Properties predicted by machine learning for known or invented materials (not calculations)

We ran ML-DFT-HSE06 on indium iodate (space group #51) and found that its estimated Eg is 4.6 eV.

We ran ML-DFT-r2SCAN on Bi3Na4O12Ta (space group #148) and found that its optical dielectric constant is 3.9.

We ran ML-r2SCAN+rVV10 with HSE06 band edges on the lead (001)/rutile-type zinc fluoride (110) interface and found that its Ec − EF at the interface is 0.7 eV.

We ran ML-DFT-r2SCAN on Ba2Cu(AsO4)2 (space group P1) and found that its static dielectric constant κ is 9.